Estimates, from a fitted model

For each compound: ML-estimated bandgap [electron volts]; ML-estimated thermal conductivity [W/(cm K)]; ML-estimated volume modulus [GPa]; ML-estimated temperature of fusion [K]; ML-estimated Young's modulus [GPa]
Mn0.11TePb0.89: 0.41, 0.0132, 40, 1116, 56
Ir2O0.09S2.91: 1.2, 0.122, 170, 1624, 208
AgCl0.8I0.2: 2.7, 0.00301, 38, 706, 18.8
Ba7Mg3Co2P8: 0.74, 0.0110, 48, 1544, 69
ScAlCd2S5 (Cmc21): 2.8, 0.0137, 60, 1390, 68
Sr13Si6Ge8As22: 1.1, 0.0170, 50, 1343, 69
Mn2NiTeO6 (P21/c): 2.4, 0.0348, 160, 1603, 169
KNaZnSe2: 2.8, 0.0123, 27, 1128, 36.2
BaZrS0.25Se2.75: 1.3, 0.0078, 60, 1670, 72
Cd0.2Mg0.8S: 4.0, 0.0473, 59, 1698, 53
Cs3MgSbAs2Se7: 1.5, 0.00414, 18, 865, 25.5
F2: 6.1, 0.0233, 4.0, 78.0, 8.9
CsLuHgTe3: 1.7, 0.0050, 21, 1198, 29.9
CsZn2BBr2O3: 6.0, 0.0172, 26, 1044, 31.8
Sc0.06K0.94LuS2: 3.9, 0.0327, 50, 1925, 79
Ba2TlAg3S5: 1.5, 0.00398, 44, 1162, 49.0
MnNiB2O6: 2.2, 0.087, 170, 1399, 235
Ba2YTa0.9W0.1O6: 3.3, 0.0315, 150, 2800, 211
Ba6SSe5: 3.3, 0.0305, 42, 2055, 59
barium aluminum tantalate (Fm-3m): 4.6, 0.0444, 170, 2358, 257
Li3Nb2S11: 1.8, 0.0219, 27, 930, 43.2
B2Mo(NiO2)6: 2.5, 0.0391, 160, 1629, 175
EuTlBr3: 2.5, 0.0059, 20, 839, 23.2
K2HfCl6: 5.1, 0.0106, 16, 1015, 21.3